ML estimates.

[ML-r²SCAN] cubic Ba2O11Sn2Sr5 (Pm-3m, cubic): m* (hole polaron) = 6.6 m0
[ML-r2SCAN+rVV10 and r2SCAN] orthorhombic AlS2SbTe (Cmc21, orthorhombic): m* (hole polaron) = 1.19 m0